Within ML-r2SCAN+rVV10, glassy Si0.86Al0.14O0.925N0.67 (remark: a learned potential made the glass) is found to have a mass per unit volume of 2.7 g/cm³. Within ML-r2SCAN, amorphous Co58P20Zr15Si7 (remark: a learned potential made the glass) is found to have a mass per unit volume of 7.4 g/cm³. Within ML-r2SCAN+rVV10, amorphous Ti64Ni28Ta8 oxide (remark: a learned potential made the glass) is found to have a mass per unit volume of 4.8 g/cm³. glassy 45.6SrO·21.5In2O3·27.8MgO·5.1Al2O3 was studied in ML-r2SCAN+rVV10 (remark: a learned potential made the glass), where its mass per unit volume equals 5.0 g/cm³. amorphous Al53B17Si16Ge14 oxide was studied in ML-r2SCAN+rVV10 (remark: a learned potential made the glass), where its mass per unit volume equals 3.0 g/cm³. amorphous Ge22Se52S26 was studied in ML-r2SCAN+rVV10 (remark: a learned potential made the glass), where its mass per unit volume equals 3.6 g/cm³. Within ML-r2SCAN+rVV10, glassy 44.7SnO2·35.8ZnO·11.7Ga2O3·7.8ZrO2 (remark: a learned potential made the glass) is found to have a mass per unit volume of 6.0 g/cm³. glassy 31.6Al2O3·40.8HfO2·27.6SiO2 was studied in ML-r2SCAN+rVV10 (remark: a learned potential made the glass), where its mass per unit volume equals 5.2 g/cm³. Within ML-r2SCAN, a-Mo51Zr27Ta22 (remark: a learned potential made the glass) is found to have a mass per unit volume of 10.2 g/cm³. glassy B0.65Si0.35O0.982N0.462 was studied in ML-r2SCAN+rVV10 (remark: a learned potential made the glass), where its mass per unit volume equals 2.1 g/cm³. glassy Al0.56Si0.44O1.126N0.396 was studied in ML-r2SCAN+rVV10 (remark: a learned potential made the glass), where its mass per unit volume equals 2.9 g/cm³. Within ML-r2SCAN+rVV10, amorphous Nb56W23La16Ti5 oxide (remark: a learned potential made the glass) is found to have a mass per unit volume of 4.9 g/cm³. amorphous Te57Si43 oxide was studied in ML-r2SCAN+rVV10 (remark: a learned potential made the glass), where its mass per unit volume equals 4.4 g/cm³. glassy Ga32Si10Se31S27 was studied in ML-r2SCAN+rVV10 (remark: a learned potential made the glass), where its mass per unit volume equals 3.9 g/cm³. glassy Co69Zr15Ni9N7 was studied in ML-r2SCAN (remark: a learned potential made the glass), where its mass per unit volume equals 8.3 g/cm³. Within ML-r2SCAN+rVV10, amorphous Si87B13 oxynitride with 55% N (remark: a learned potential made the glass) is found to have a mass per unit volume of 2.7 g/cm³.